Room-temperature ML-estimated band gap of BaZn2Fe3Sb2As3: 0.29 electronvolts
Room-temperature ML-estimated band gap of BaTb2S4: 2.9 electronvolts
Room-temperature ML-estimated highest phonon frequency of Al3Ag9GeTe9Se: 316 cm⁻¹
Room-temperature ML-estimated Young's modulus of Ba3Ir(CO)3: 55 GPa
Room-temperature ML-estimated band gap of B0.63Sb0.37 (No. 227): 1.7 electronvolts
Room-temperature ML-estimated Debye temperature θ_D of Na0.8K0.2: 180 K
Room-temperature ML-estimated band gap of Ir0.25W0.75O2: 1.2 electronvolts
Room-temperature ML-estimated bulk modulus K of NdGaS3: 69 GPa
Room-temperature ML-estimated lattice constant a of Pm-3m Tm6ZnAlN2: 5.935 Å
Room-temperature ML-estimated Debye temperature θ_D of CaCuSn: 290 K
Room-temperature ML-estimated bulk modulus K of ZnPdO3: 210 GPa
Room-temperature ML-estimated Debye temperature θ_D of SrMg2As2: 340 K